Surrogate-model predictions

compound  space group  case  method  remark  result
zinc-blende SiGe  F-43m  Co on Ge's site next to interstitial H, an ordered alloy  ML-estimated HSE06  shallow levels aren't counted  (0/−1) acceptor level above the valence band 0.83 eV
beta-Si3N4  P63/m  Al on Si's site next to Se on N's site  ML-predicted HSE06  -  association energy (> 0 is attractive) for EF at the VBM 0.4 eV
diamond cubic Si  Fd3̄m  pair made of the Fe interstitial and the Na interstitial (Feᵢ–Naᵢ)  ML-predicted HSE06  -  association energy (> 0 is attractive) for Feᵢ⁰ + Naᵢ⁺¹ → (Feᵢ-Naᵢ)⁺¹ 0.15 eV
SiC  F-43m  Nb migration by the vacancy mechanism, 3C, on Si's site, paired with a vacancy of Si, charge +4  surrogate r2SCAN  -  migration barrier 5.14 eV
trigonal SiO₂  P3₂21  Cd diffusing interstitially, α-quartz, doubly positive  ML-estimated HSE06  -  migration barrier 0.15 eV
wurtzite GaN  P63mc  Al on Ga's site next to Sb on Ga's site  ML-predicted HSE06  -  association energy (> 0 is attractive) for Al_Ga⁰ + Sb_Ga⁺² → (Al_Ga-Sb_Ga)⁺² -0.02 eV
monoclinic HfO2  P21/c  Al on Hf's site next to interstitial Hf  ML-predicted HSE06  -  association energy (> 0 is attractive) for Al_Hf⁻¹ + Hfᵢ⁺³ → (Al_Hf-Hfᵢ)⁺² 1.96 eV
hexagonal BN  -  pair made of a substitutional Al impurity at the B site and a substitutional P impurity at the N site (AlB–PN)  ML-predicted HSE06  shallow levels aren't counted  (+1/0) donor level above the valence band 1.16 eV
Ge-I  -  pair made of a substitutional In dopant and the vanadium interstitial  ML-estimated HSE06  -  association energy (> 0 is attractive) for EF at midgap 0.71 eV
tetragonal GeO₂  P4₂/mnm  Be diffusing interstitially, rutile, doubly positive  ML-predicted HSE06  -  migration barrier 0.64 eV
monoclinic ZnGaInO₄  P2/m  pair made of a substitutional Al impurity at the In site and a substitutional N impurity at the O site (AlIn–NO), ordered alloy  estimated HSE06  -  association energy (> 0 is attractive) for Al_In⁰ + N_O⁺⁵ → (Al_In-N_O)⁺⁵ 0.74 eV
cassiterite (SnO₂)  -  pair made of a substitutional C impurity at the O site and the F interstitial (C_O–Fᵢ)  ML-HSE06  -  association energy (> 0 is attractive) for EF at midgap 1.99 eV
YF3  Pnma  Br migration by the interstitial mechanism, orthorhombic, charge +1  ML-predicted HSE06  -  migration barrier 0.94 eV
bixbyite In₂O₃  Ia3̄  pair made of a substitutional Cd impurity at the In site and a vacancy on the O sublattice (CdIn–VO)  estimated HSE06  -  association energy (> 0 is attractive) for EF at midgap 1.26 eV
zinc-blende InP  F-43m  Re on In's site next to a vacancy of In  surrogate HSE06  -  association energy (> 0 is attractive) for neutral defects 1.65 eV
molybdenite (MoS₂)  P6₃/mmc  pair made of a substitutional Al impurity at the Mo site and a substitutional Nb impurity at the Mo site (AlMo–NbMo)  surrogate HSE06  -  association energy (> 0 is attractive) for Al_Mo⁻¹ + Nb_Mo⁻¹ + h⁺ → (Al_Mo-Nb_Mo)⁻¹ -0.09 eV
rutile TiO₂  -  pair made of a substitutional N impurity at the O site and the Cr interstitial (N_O–Crᵢ)  ML-estimated HSE06  -  association energy (> 0 is attractive) for N_O⁻¹ + Crᵢ⁺¹ → (N_O-Crᵢ)⁰ 0.3 eV
zinc-blende GaSb  F-43m  C on Sb's site next to Si on Sb's site  estimated HSE06  -  association energy (> 0 is attractive) for C_Sb⁻¹ + Si_Sb⁻¹ → (C_Sb-Si_Sb)⁻² -0.32 eV
wurtzite AlN  P6₃mc  pair made of a substitutional Fe impurity at the Al site and a N self-interstitial (Fe_Al–Nᵢ)  surrogate HSE06  -  association energy (> 0 is attractive) for Fe_Al⁰ + Nᵢ⁰ → (Fe_Al-Nᵢ)⁰ 1.14 eV
cubic MgO  Fm3̄m  Cl diffusing interstitially, rock-salt, singly positive  estimated r2SCAN  -  migration barrier 1.16 eV
alpha-Al2O3  R-3c  Be on Al's site next to interstitial Co  ML-predicted HSE06  shallow levels aren't counted  (+1/0) donor level above the valence band 3.99 eV
HfZrO4  Pc  Sc on Hf's site next to Y on Zr's site, an ordered alloy  ML-estimated HSE06  -  association energy (> 0 is attractive) for Sc_Hf⁺¹ + Y_Zr⁺¹ → (Sc_Hf-Y_Zr)⁺² 0.9 eV
cubic Y₂O₃  -  pair made of a substitutional In impurity at the Y site and a substitutional Sb impurity at the Y site (InY–SbY)  surrogate HSE06  shallow levels aren't counted  (+2/0) transition level below the conduction band 2.45 eV
cubic C  Fd3̄m  pair made of a substitutional S dopant and the O interstitial (S_C–Oᵢ)  surrogate HSE06  -  association energy (> 0 is attractive) for EF at the CBM 2.86 eV